Estimates, from a fitted model

Columns: ML-estimated compression modulus [GPa]; ML-estimated T_m [kelvins]
SeS<sub>3</sub> is 11 391
NaZn<sub>4</sub>La<sub>3</sub>O<sub>9</sub> (P2/c, monoclinic) is 110 1713
Ca<sub>3</sub>GeTe<sub>4</sub> is 40 1526
Ir0.3Rh0.7 is 290 2231
Zn<sub>0.15</sub>Cd<sub>0.85</sub>Al<sub>2</sub>S<sub>4</sub> is 48 1477
Al<sub>2</sub>Ba<sub>7</sub>Cr<sub>2</sub>Dy<sub>2</sub>O<sub>19</sub> is 90 1828
Pt2Mo3N is 380 1883
Cs<sub>2</sub>IrO<sub>3</sub> is 38 1140
Cu<sub>5</sub>P is 130 1142
K2Tl4Te7 is 18 698
Al<sub>0.8</sub>Ge<sub>1.2</sub>Ru is 150 1515
Zn<sub>0.48</sub>Cu<sub>0.52</sub>CrFeO<sub>4</sub> is 170 1709
O<sub>4</sub>PdRb<sub>4</sub> is 32 967
CsCrSe<sub>2</sub> is 44 1305
Fe<sub>2</sub>VO<sub>5</sub> is 150 1690
Sn<sub>3</sub>P<sub>4</sub> is 47 885